Surrogate-model predictions

Task: estimate the ML-predicted HSE06 result for Sn on the Al site next to a C atom at an interstitial site in 2H-AlN (remark: shallow levels aren't counted).
Answer: thermodynamic charge transition level (0/-1) from the valence band 3.22 eV

Q: What does ML-predicted HSE06 give for a single Be interstitial with one Zr atom in place of a host Ga atom as its nearest neighbour in crystalline InGaZnO4, with Ga and Zn ordered in rows (remark: shallow levels aren't counted)?
A: The location of ε(+3/+1) above the valence band edge is 2.93 eV.

Task: estimate the ML-estimated HSE06 result for a single Sc atom replacing C and Pd occupying one Si site on neighbouring sites in 4H-SiC (remark: shallow levels aren't counted).
Answer: transition level above valence band (0/-1) 1.57 eV

Q: What does surrogate r2SCAN give for interstitial Ni carrying total charge +2 in C (diamond-cubic)?
A: The kinetic barrier to long-range diffusion is 1.11 eV.